# Surrogate-model predictions for real and hypothetical materials (not calculations)

Calculations on Gd3Al2GaO9 (C2) with ML-PBE0 yield an estimated VBM–CBM gap of 6.76 eV.

With ML-r2SCAN+rVV10, we obtain for CuAu (101) on anti-anatase-structured Mo2N (001) (remark: this method failed a lab check) a work of separation W_sep of 2.78 J/m2.

Calculations on a (0 0 1)-oriented surface of GaCd2CuTe4 (I-42m, tetragonal) (from the bulk band edges) with ML-r2SCAN+rVV10 yield an E_vac − E_VBM of 4.69 eV.

Calculations on C2/c Nb2O5(001) on P-3m1 Sm2O2Se(01-11) with ML-r2SCAN+rVV10 (remark: this method failed a lab check) yield a work of separation W_sep of 1.00 J/m2.

Calculations on a-Al0.6Zr0.35Ta0.05O1.725 with ML-r2SCAN with HSE06's shift (remark: a learned potential made the glass; this method failed a lab check) yield an estimated Tauc gap of 5.30 eV.

Calculations on a-Ba0.43Si0.27Mg0.17In0.13O1.335 with ML-r2SCAN+rVV10 (remark: a learned potential made the glass) yield a tensile modulus of 59 GPa.

Calculations on a (0001)-oriented surface of InCuAsS (R3m, rhombohedral) with ML-DFT (r2SCAN) yield an energy of chlorine adsorption with the regularized-restored SCAN (r²SCAN) functional of -0.19 eV.

Calculations on TaCs3O4 (Pmmn, orthorhombic) with ML-r2SCAN+rVV10 yield a shear modulus of 8.7 GPa.

Calculations on the O vacancy (V_O) in ZrPb2GeO6 (P4mm, tetragonal) with ML-DD-RSH-CAM (remark: further charges may be stable) yield a donor level (0/+1) above Ev of 3.28 eV.

Calculations on Mg2CrSc3 (Cmcm) with ML-DFT (r2SCAN) yield an estimated VBM–CBM gap of 0.00 eV.

With ML-r2SCAN+rVV10, we obtain for a-As8Se72Te20 (remark: a learned potential made the glass) a density ρ of 4.64 g/cc.

Calculations on Pd7FeGa24ZrLa7 (Pmmn, orthorhombic) with ML-DFT (r2SCAN) yield a shear modulus of 49 GPa.

Calculations on bilayer In2S5 with ML-r2SCAN+rVV10 (remark: this method failed a lab check) yield an ideal work of separation of 0.380 J/m2.

With ML-r2SCAN with HSE06's shift, we obtain for amorphous Mg69Al31 oxide (remark: a learned potential made the glass; this method failed a lab check) an estimated Tauc gap of 4.51 eV.

With ML-DFT (r2SCAN), we obtain for the neutral S vacancy (V_S) in MgBeCu2S4 (I-4, tetragonal) (S-rich regime) an E_f of 1.56 eV.

Calculations on Nb6AsSe2 (Pnnm, orthorhombic) with ML-DFT (r2SCAN) yield an estimated VBM–CBM gap of 0.00 eV.